1. NiSi on Ge(110): ML-DFT-r2SCAN interface energy 1.16 J m-2
2. Li/4H-SiC (000-1): ML-DFT-r2SCAN interface energy 1.14 J m-2
3. ScSn$_2$/InGaP$_2$ (110): ML-DFT-r2SCAN interface energy 0.02 J m-2
4. YGa$_2$/ZnO (000-1): ML-DFT-r2SCAN interface energy -2.79 J m-2
5. MgPd/SiGe (110): ML-DFT-r2SCAN interface energy 0.58 J m-2
6. TiCu$_2$Al/O-terminated diamond (001): ML-DFT-r2SCAN interface energy -4.33 J m-2
7. TiH2 on 6H-SiC(0001): ML-DFT-r2SCAN interface energy 0.93 J m-2
8. VCoSi/GaSb (110): ML-DFT-r2SCAN interface energy 1.68 J m-2